| Crystal | Space group | System | Functional | Result |
|---|---|---|---|---|
| Al2STe2 | Imm2 | - | ML-r2SCAN+rVV10 | bulk modulus 30.6 GPa |
| AgTi12B6O6N6 | P-62m | (10-10) surface | an ML model of the study of adsorption in HSE06 (starting from r2SCAN's structures) | adsorption energy of OH by HSE06 -1.75 eV |